Calculated results with some random noise added

monoclinic HfO2, Ta replacing a Hf atom
functional: approximate HSE06
transition level for 0/-1 relative to the VBM: 5.03 eV

α-Al2O3, Ge on Al's site next to interstitial O
functional: approximate HSE06
transition level above valence band (+1/-1): 4 eV

β-Ga2O3 (C2/m), Mg-on-Ga substitution and the O monovacancy on neighbouring sites
functional: approximate HSE06
+1/-1 charge-state transition energy above the VBM: 2.85 eV

bixbyite In2O3, Si on In's site next to a vacancy of In
functional: approximate HSE06
remark: the host may rearrange around Si_In–v_In(+3); the host may rearrange around Si_In–v_In(+2)
thermodynamic charge transition level (+3/+2) from the valence band: 0.12 eV

4H-SiC, first-neighbour pair formed by substitutional P on the C site and a single Cl atom replacing C
functional: approximate HSE06
+1/0 thermodynamic level (from VBM): 2.54 eV